1. Sr2Ag3Zn4Sn (P-4m2): ML-DFT (r2SCAN) Debye sound velocity vD 1.73 km/s
2. K3TeCl (Pm-3m): ML-hybrid DFT (HSE06) predicted band gap including spin-orbit coupling 2.91 eV
3. C₂₄H₂₀N₂O₁₀Pa₂ (P2₁/m, No. 11): ML-r²SCAN+rVV10 shifted to the HSE06 gap direct-transition absorption coefficient α(589 nm) 0.0 per μm
4. Mn₄Se₈Sn (R3̄m, No. 166): ML-DFT (r2SCAN) stiffness matrix element C12 23 GPa